Machine-learning estimates for known or invented materials (not calculations)

| formula | space group | method | bulk resistivity at room temperature [μΩ·cm] |
|---|---|---|---|
| CaMn6Ge6 | Immm, #71 | ML-r²SCAN | 85 |
| SiTc5GeSbAs | C2/m | ML-GGA-PBEsol | 64 |
| AgNiAl5 | P4/mmm, #123 | ML-r²SCAN | 8.1 |
| Ta7Zn14P2Au | Pnna, #52 | ML-GGA-PBEsol | 48 |
| Ca7Cd2Cu3Ir | Pmm2, #25 | ML-PBEsol + SOC | 28.5 |
| SrPd2As2 | I4/mmm, #139 | ML-r²SCAN | 30.8 |
| BaV | P42/mnm, #136 | ML-r²SCAN | 84 |
| Ti4GeY4N | R-3m, #166 | ML-r²SCAN | 156 |
| EuGaSiPdPt2 | R-3m, #166 | ML-r²SCAN | 23.1 |
| V3Zn4Hg2Sb2Pt10 | P4/mmm | ML-PBEsol + SOC | 35.1 |
| Sc5Rh4Pd | P4/mmm, #123 | ML-r²SCAN | 8.1 |
| Co4Ir3 | Immm | ML-r²SCAN | 18.9 |
| RuSi3 | Im-3, #204 | ML-r²SCAN | 78 |
| Sc3C2S | Immm, #71 | ML-r²SCAN | 23.7 |
| Hf2Ti3AlBi2N | C2/c, #15 | ML-r²SCAN | 125 |
| ZnPd2P | Fm-3m, #225 | ML-r²SCAN | 39.4 |
| BeCu3HPdRh | C2/m | ML-GGA-PBEsol | 6.8 |
| SrSn6 | Cmcm, #63 | ML-r²SCAN | 41.5 |
| LaPdIn4 | Cmcm, #63 | ML-r²SCAN | 25.9 |
| Ac6BeSe5 | C2/m, #12 | ML-GGA-PBEsol | 35.6 |
| La3AlO | Pm-3m, #221 | ML-GGA-PBEsol | 26.8 |
| BaMnCo2O6 | P4/mmm | ML-GGA-PBEsol | 31.7 |
| Sc15GaSi2Ge6 | Immm, #71 | ML-r²SCAN | 155 |
| KAu2 | P63/mmc, #194 | ML-r²SCAN | 21.4 |
| Sr2MgPd4Ga3 | P-4m2, #115 | ML-r²SCAN | 26.0 |
| Y5Ga5NiGe3 | Pm, #6 | ML-r²SCAN | 54 |
| GdCoIn5 | P4/mmm, #123 | ML-GGA-PBEsol | 16.0 |
| YFe2Si2 | I4/mmm, #139 | ML-r²SCAN | 17.4 |
| RhScB | Cmcm | ML-r²SCAN | 20.7 |
| molybdenum triboride | R-3m, #166 | ML-r²SCAN | 18.0 |
| LiNb2O3 | Pmmn, #59 | ML-GGA-PBEsol | 41.7 |
| LaPdSb2 | P4/nmm, #129 | ML-r²SCAN | 94 |